- orthorhombic ScTi₅Pt₆ (Immm, no. 71): ML-r2SCAN free-carrier plasma frequency 3.44 eV
- trigonal Cs₆Y₂Pt (P-3m1, no. 164): ML-r2SCAN+rVV10, from the Fermi surface average plasma frequency 1.87 eV
- orthorhombic Zr₉Sc₃Zn₄Ga₄ (Cmcm, no. 63): ML-r2SCAN free-carrier plasma frequency 1.68 eV
- monoclinic NiIr₄Rh₈W (P2₁, no. 4): ML-r2SCAN free-carrier plasma frequency 3.85 eV
- cubic PrHfAs₃P₂ (Pm-3m, no. 221): ML-r2SCAN+rVV10 free-carrier plasma frequency 5.36 eV
- tetragonal SrMgIr₂Si (P4/nmm, no. 129): ML-r2SCAN free-carrier plasma frequency 3.41 eV
- orthorhombic Cr₂CoIr₈ (Pmma, no. 51): ML-r2SCAN free-carrier plasma frequency 4.08 eV
- orthorhombic Ta₁₃Rh₃ (Amm2, no. 38): ML-r2SCAN free-carrier plasma frequency 4.42 eV
- monoclinic Tb₃Si₂Ni₄GePt₂ (Pm, no. 6): ML-r2SCAN free-carrier plasma frequency 3.56 eV
- MgCoNiO (P4): ML-r2SCAN free-carrier plasma frequency 2.84 eV
- tetragonal Ag₂MnGaSe₄ (I-4, no. 82): ML-r2SCAN free-carrier plasma frequency 1.93 eV
- ScZrFeNi (P4mm): ML-r2SCAN free-carrier plasma frequency 4.56 eV